Values estimated by a neural network (not first-principles results)

Q: What does ML-DFT-r2SCAN give for a (110)-oriented surface of MoPdTc$_2$ (space group Fm-3m, No. 225)?
A: The surface energy is 2.41 J/m².

Q: What does ML-DFT-r2SCAN give for the ZrMo$_2$/AlN(000-1) contact?
A: The specific interfacial energy is 1.65 J/m².

Q: What does ML-DFT-r2SCAN give for MnO$_{14}$TiV$_4$ (space group P-1, No. 2)?
A: The effective mass of electrons is 2.45 m_0.

Q: What does ML-r2SCAN+rVV10 give for the Li$_2$O(111)/CuZn(110) interface (remark: this method failed a lab check)?
A: The work of separation (WoS) is 0.53 J/m².